Estimated by a model fitted to DFT

{"formula": "Rb2CaH4(001)/tetragonal BaTiO3(100)", "xc": "ML-r2SCAN+rVV10", "ideal work of separation [J/m^2]": 0.7}
{"formula": "P4/nmm ZrSiS(001) on R-3m LiRhO2(10-14)", "xc": "ML-r2SCAN+rVV10", "remark": "this method failed a lab check: work of separation", "ideal work of separation [J/m^2]": 0.8}